Estimated by a model fitted to DFT

When the (N(O) + Y(Si)) complex in quartz (SiO₂) (P3₂21, #154) is calculated with ML-predicted HSE06, the pairing energy (energy cost of separating the pair) for (N(O)-Y(Si))••• from N(O)• + Y(Si)•• is 3.13 eV.
When the (Ca(Hf) + Na(Hf)) complex in baddeleyite-type HfO₂ is calculated with ML-estimated HSE06, the pairing energy (energy cost of separating the pair) for (Ca(Hf)-Na(Hf))′′′′′ from Ca(Hf)′′ + Na(Hf)′′′ is -1.16 eV.
We ran ML-predicted HSE06 on the (P(N) + Y(Ga)) complex in wurtzite GaN and found that its pairing energy (energy cost of separating the pair) for neutral pair from neutral constituents is -0.44 eV.
When the (La(Al) + Niᵢ) complex in wurtzite AlN is calculated with estimated HSE06, the pairing energy (energy cost of separating the pair) for (La(Al)-Niᵢ)• from La(Al)× + Niᵢ• is 0.38 eV.
When the (Cl(C) + Feᵢ) complex in 4H-SiC (P6₃mc, #186) is calculated with ML-estimated HSE06, the pairing energy (energy cost of separating the pair) for (Cl(C)-Feᵢ)•• from Cl(C)•• + Feᵢ× is 0.58 eV.
We ran ML-estimated HSE06 on the complex formed by lutetium at the germanium position and vanadium at an interstitial site in quartz-type GeO₂ and found that its pairing energy (energy cost of separating the pair) for (Lu(Ge)-vanadiumᵢ)′ from Lu(Ge)′ + vanadiumᵢ× is 0.77 eV.
We ran ML-HSE06 on the (Se(O) + Ti(Al)) complex in alpha-Al₂O₃ and found that its pairing energy (energy cost of separating the pair) for (Se(O)-Ti(Al))•••• from Se(O)••• + Ti(Al)• is -0.95 eV.
When the (Fᵢ + Niᵢ) complex in α-Ge is calculated with estimated HSE06, the pairing energy (energy cost of separating the pair) for (Fᵢ-Niᵢ)′ from Fᵢ′ + Niᵢ× is 0.23 eV.
We ran estimated HSE06 on B on Zn's site next to Sn on Zn's site in wurtzite ZnO and found that its pairing energy (energy cost of separating the pair) for (B(Zn)-Sn(Zn))••• from B(Zn)• + Sn(Zn)•• is -0.62 eV.
When the (Si(Y) + Sr(Y)) complex in cubic Y₂O₃ is calculated with surrogate HSE06, the pairing energy (energy cost of separating the pair) for neutral pair from neutral constituents is 4.99 eV.
We ran ML-estimated HSE06 on the (Mg(Sc) + V(O)) complex in cubic Sc₂O₃ and found that its pairing energy (energy cost of separating the pair) for neutral pair from neutral constituents is 3.97 eV.
We ran ML-predicted HSE06 on the (As(Sn) + Li(Sn)) complex in rutile SnO₂ (P4₂/mnm, #136) and found that its pairing energy (energy cost of separating the pair) for (As(Sn)-Li(Sn))′′ from As(Sn)• + Li(Sn)′′′ is 1.6 eV.
We ran ML-HSE06 on the (Coᵢ + Naᵢ) complex in zincblende GaAs and found that its pairing energy (energy cost of separating the pair) for (Coᵢ-Naᵢ)× from Coᵢ• + Naᵢ• + 2 e⁻ is -0.05 eV.
When the (Mg(O) + Hᵢ) complex in MgO (Fm3̄m, #225) is calculated with estimated HSE06, the pairing energy (energy cost of separating the pair) for (Mg(O)-Hᵢ)× from Mg(O)′ + Hᵢ• is 2.29 eV.
When the (La(In) + Oᵢ) complex in zincblende InP (F4̄3m, #216) is calculated with estimated HSE06, the pairing energy (energy cost of separating the pair) for neutral pair from neutral constituents is 0.27 eV.
We ran ML-predicted HSE06 on the (I(Se) + Coᵢ) complex in 2H-WSe₂ and found that its pairing energy (energy cost of separating the pair) for (I(Se)-Coᵢ)× from I(Se)• + Coᵢ× + e⁻ is -0.05 eV.
We ran ML-HSE06 on the (Br(N) + Cl(N)) complex in cubic BN and found that its pairing energy (energy cost of separating the pair) for neutral pair from neutral constituents is 0.68 eV.
We ran ML-estimated HSE06 on the (Sr(Be) + Coᵢ) complex in bromellite (BeO) and found that its pairing energy (energy cost of separating the pair) for (Sr(Be)-Coᵢ)× from Sr(Be)× + Coᵢ× is 0.71 eV.
We ran estimated HSE06 on Be on Al's site next to Nb on Al's site in zinc-blende AlAs (F-43m) and found that its pairing energy (energy cost of separating the pair) for (Be(Al)-Nb(Al))× from Be(Al)′ + Nb(Al)• is 0.41 eV.
When the (Al(Zr) + B(Zr)) complex in monoclinic ZrO₂ is calculated with surrogate HSE06, the pairing energy (energy cost of separating the pair) for (Al(Zr)-B(Zr))• from Al(Zr)× + B(Zr)• is 1.44 eV.
We ran surrogate HSE06 on the (Cl(S) + V(S)) complex in tungstenite (WS₂) (P6₃/mmc, #194) and found that its pairing energy (energy cost of separating the pair) for (Cl(S)-V(S))• from Cl(S)• + V(S)× is 0.06 eV.
When the (Si(N) + Y(Si)) complex in β-Si₃N₄ (P6₃/m, #176) is calculated with ML-predicted HSE06, the pairing energy (energy cost of separating the pair) for (Si(N)-Y(Si))× from Si(N)• + Y(Si)′ is 0.72 eV.
When Re on Si's site next to Zn on Si's site in HfSiO4 (I41/amd) is calculated with estimated HSE06, the pairing energy (energy cost of separating the pair) for neutral pair from neutral constituents is 5.66 eV.
When Be on Zr's site next to O on Zr's site in HfZrO4 (Pc) (an ordered alloy) is calculated with ML-estimated HSE06, the pairing energy (energy cost of separating the pair) for Fermi level at the host's own trapped hole's level is 0.82 eV.
We ran estimated HSE06 on B on Si's site next to O on N's site in Si2N2O (Cmc21) and found that its pairing energy (energy cost of separating the pair) for (B(Si)-O(N))′′ from B(Si)′ + O(N)′ is -0.53 eV.
When Mg on Sn's site next to interstitial K in alpha-SnO (P4/nmm) is calculated with estimated HSE06, the pairing energy (energy cost of separating the pair) for neutral pair from neutral constituents is 0.4 eV.
We ran ML-estimated HSE06 on La on Ce's site next to N on O's site in ceria (CeO2) (Fm-3m) and found that its pairing energy (energy cost of separating the pair) for (La(Ce)-N(O))′ from La(Ce)′ + N(O)× is 0.18 eV.
We ran ML-predicted HSE06 on Al on Ga's site next to interstitial Be in InGaZnO4 (P2/m) (an ordered alloy) and found that its pairing energy (energy cost of separating the pair) for (Al(Ga)-Beᵢ)•• from Al(Ga)× + Beᵢ•• is 0.06 eV.
We ran surrogate HSE06 on the (Gaᵢ + Gaᵢ) complex in β-Ga₂O₃ and found that its pairing energy (energy cost of separating the pair) for neutral pair from neutral constituents is 0.69 eV.
When La on Si's site next to Sn on Si's site in ZrSiO4 (I41/amd) is calculated with ML-HSE06, the pairing energy (energy cost of separating the pair) for (La(Si)-Sn(Si))× from La(Si)× + Sn(Si)× is 0.12 eV.
We ran ML-predicted HSE06 on the (Ga(Ti) + V(Ti)) complex in antiferrodistortive TiSrO₃ and found that its pairing energy (energy cost of separating the pair) for (Ga(Ti)-V(Ti))′ from Ga(Ti)′ + V(Ti)× is 0.13 eV.
When the (Al(Ti) + Li(Ti)) complex in anatase TiO₂ is calculated with ML-estimated HSE06, the pairing energy (energy cost of separating the pair) for (Al(Ti)-Li(Ti))• from Al(Ti)× + Li(Ti)• is 0.75 eV.